Every entry in this file is a machine-learned estimate of what the listed functional would return, not a calculated or measured result. Some random noise has been added.

Using ML-estimated HSE06, we find that the total neutral-cluster binding energy for a vacancy with one Al and one Se on neighbouring lattice sites in silicon is about 4.0 eV.
Turning to substitutional N on the O site with vanadium at a site normally held by Mg as its nearest neighbour in MgO, the ML-estimated HSE06 neutral complex binding energy amounts to 5.4 eV.
Here the interstitial detachment energy (cost of moving the added interstitial far from the cluster, all species neutral) for a vacancy whose nearest neighbours include three Se in Ge with one C atom in an interstitial position attached is given by ML-estimated HSE06 as 1.0 eV.
The ML-estimated HSE06 result for the interstitial-to-cluster binding energy of the defect in Si made by adding O at an interstitial site to a dopant-vacancy complex of composition Te3V (remark: all defects neutral) is 0.8 eV.
